Predictions of a model fitted to DFT (not calculations).

We ran ML-r2SCAN+rVV10, against HSE06's band edges on arsenic replacing sulfur in AlBe$_6$Zn$_8$LiS$_{16}$ [P1, No. 1] and found that its trap depth of the deepest defect level, relative to the nearest band edge is 1.43 eV.
When sulfur at an interstitial site in Ta$_2$Ba$_2$O$_7$ [Cmcm, No. 63] is calculated with ML-r2SCAN, against HSE06's band edges, the trap depth of the deepest defect level, relative to the nearest band edge is 1.77 eV.